Formula	Space group	System	Theory	Remark	Result
junction between InP and InAsP (P fraction 0.9375) on a (001) GaAs substrate	-	-	ML-HSE06+SOC	this method failed a lab check	valence-band edge of InP above that of InAs$_{0.0625}$P$_{0.9375}$ -0.1 eV
amorphous Sn35W18Se47	-	-	ML-r2SCAN+rVV10	a learned potential made the glass	volumetric mass density 6.6 g cm⁻³
Zn(BrO3)F	P212121	-	ML-HSE	-	static dielectric constant ε$_0$ 7
Ga$_8$Ge$_2$S$_5$Sb$_4$Ti	P2$_1$/c	-	ML-r2SCAN and r2SCAN+rVV10	-	ε$_∞$ 11
NaCaY5Ta2Se10	No. 12	-	ML-r²SCAN	-	elastic shear modulus 36 GPa
Cu$_4$P$_{10}$Sn	R3m	substitutional Mg impurity at the P site (Mg$_{P}$), optimal growth conditions for forming the defect	ML-r2SCAN with HSE06 band edges	further charges may be stable	ΔH$_f$ (E$_F$ = E$_{VBM}$ + E$_g$/2) 2.4 eV
Cl$_6$SrTl$_2$Zn	P1	-	ML-r2SCAN+rVV10	-	effective mass of holes 2.6 m_e
ZrTi5Rh6	Cmmm	-	ML-r²SCAN	-	bulk elastic modulus 198 GPa
AlCY$_2$	P6$_3$/mmc	migration of the Al interstitial, path: the easiest	ML-r2SCAN on a learned potential's paths	-	migration barrier E$_m$ 0.5 eV
amorphous Si45Al39Sc16 oxide	-	-	ML-r²SCAN	a learned potential made the glass	ΔE$_f$ -3.1 eV atom⁻¹
Pd9Zr2Ir	P4/mmm	-	ML-r²SCAN	-	bulk elastic modulus 194 GPa
Ba$_4$HIN$_2$	R$\bar{3}$m	-	ML-HSE	-	estimated bandgap energy 2.0 eV
P-6m2 NbN(10-10) on Fd-3m Bi2Ru2O7(111)	-	-	ML-r2SCAN+rVV10	this method failed a lab check	ideal work of separation (W$_{sep}$) 1.7 J/m^2
B$_2$Ba$_3$GeO$_{11}$Si$_2$	Pnma	-	ML-r²SCAN	-	effective mass of holes 7 m_e
tetragonal ZrSiSe(001) on top of cubic ZnSe(100), fit 2	-	-	ML-r2SCAN+rVV10 with HSE06 band edges	this method failed a lab check	n-type Schottky barrier 1.9 eV
C14H14N8NiO2	P21/c	-	ML-r2SCAN+rVV10	-	formation energy per atom -0.1 eV atom⁻¹
MgAlTaO5	C2/c	Al on Mg's site	ML-r2SCAN with HSE06 band edges	further charges may be stable	(0/+) CTL above the VBM 4.8 eV
H$_2$LiP$_3$	Pna2$_1$	-	ML-HSE	-	ε$_∞$ 5.1
Al$_3$Ga$_2$Sr	Pmc2$_1$	-	ML-r²SCAN	-	estimated bandgap energy 0.0 eV
MgNi5As4	P41	-	ML-r2SCAN+rVV10	-	elastic shear modulus 43 GPa
Ge$_{0.8}$Hf$_{0.2}$O$_2$ on 4H-SiC	-	-	ML-r2SCAN with hybrid band edges	a learned potential made the glass; this method failed a lab check	conduction-band edge of Ge$_{0.8}$Hf$_{0.2}$O$_2$ above that of 4H-SiC 0.3 eV
monolayer WSSe (S side down)/Zn(10$\bar{1}$0) interface	-	-	ML-r2SCAN+rVV10 with HSE06 band edges	this method failed a lab check	n-type Schottky barrier 0.5 eV
Al$_4$CuZn (110) surface	I4$_1$/amd	-	ML-GGA-PBEsol	-	work function 4.5 eV
Ca$_4$O$_2$P$_5$Sr$_3$Ta	P$\bar{1}$	-	ML-r2SCAN+rVV10	-	conduction-band effective mass 0.8 m_e